Surrogate-model predictions

## 4H-SiC, nearest-neighbour configuration of N on the C sublattice and In occupying one Si site
estimated HSE06 results
energy gain upon In_Si(-1) + N_C(+1) → In_Si–N_C(0): 1.14 eV

## silicon, Pt on Si's site next to interstitial Cr
surrogate HSE06 results
binding energy (positive if they attract) (Pt_Si(-1) + Cr_i(+1) → Pt_Si–Cr_i(0)): 1.33 eV

## monoclinic HfO2, Nb on Hf's site next to Se on O's site
ML-estimated HSE06 results
binding energy (positive if they attract) (Nb_Hf(-1) + Se_O(-1) → Nb_Hf–Se_O(-2)): 0.68 eV

## α-Al2O3, F on O's site next to Te on O's site
ML-predicted HSE06 results
binding energy (positive if they attract) (F_O(-1) + Te_O(0) → F_O–Te_O(-1)): 1.39 eV